{"compound": "AuBr(001)/Bi12SiO20(100)", "method": "ML-r2SCAN+rVV10 with HSE06 band edges", "VBO (AuBr relative to Bi12SiO20) [eV]": 0.62}
{"compound": "Bi2In4S9(101)/ZnO(0001)A", "method": "ML-r2SCAN+rVV10 with HSE06 band edges", "VBO (Bi2In4S9 relative to ZnO) [eV]": 0.80}
{"compound": "CaPtF6(01-12)/MgTiO3(01-12), coincidence cell 2", "method": "ML-r2SCAN+rVV10 with HSE06 band edges", "VBO (CaPtF6 relative to MgTiO3) [eV]": -0.56}
{"compound": "I41/a BaWO4(101) on Fd-3m Mg2GeO4(111)", "method": "ML-r2SCAN+rVV10 with HSE06 band edges", "VBO (BaWO4 relative to Mg2GeO4) [eV]": -1.07}